## NaPF6 [Ia-3]
ML-DFT-r2SCAN results
effective mass of holes: 21.0 m0

## K2Zn2ZrS5 [C2/m]
ML-r2SCAN+rVV10 results
effective mass of holes: 0.87 m0

## Sc2Cr3O12 [P-1]
ML-r2SCAN+rVV10 results
effective mass of holes: 13.2 m0

## PdV3(PO4)4 [P1]
ML-r2SCAN+U results
effective mass of holes: 10.5 m0

## MoS2Br12 [Fdd2]
ML-r2SCAN+U+rVV10 results
effective mass of holes: 6.0 m0

## FrICl2 [R-3m]
ML-DFT-r2SCAN results
effective mass of holes: 2.55 m0

## Ca4ZnCoSi4O14 [P-4]
ML-r2SCAN+U results
effective mass of holes: 19.9 m0

## Bi7ScTi6O24 [P1]
ML-DFT-r2SCAN results
effective mass of holes: 4.1 m0

## Lu2S2BrH [Pmm2]
ML-r2SCAN+rVV10 results
effective mass of holes: 0.79 m0

## Ac3PS3 [P2_12_12]
ML-r2SCAN+rVV10 results
effective mass of holes: 1.17 m0

## SbWVO6 [C2/c]
ML-r2SCAN+U results
effective mass of holes: 2.49 m0

## RbBa2Nb3O10 [P4/mmm]
ML-DFT-r2SCAN results
effective mass of holes: 2.85 m0

## ZnMn3O7 [P6_3]
ML-DFT-r2SCAN results
effective mass of holes: 7.4 m0

## C12H24CuI3S6 [C2/m]
ML-r2SCAN+rVV10 results
effective mass of holes: 8.6 m0

## SnSi2N2 [Cmc2_1]
ML-DFT-r2SCAN results
effective mass of holes: 0.58 m0

## K3NiPd3O8 [C2/m]
ML-r2SCAN+U results
effective mass of holes: 7.2 m0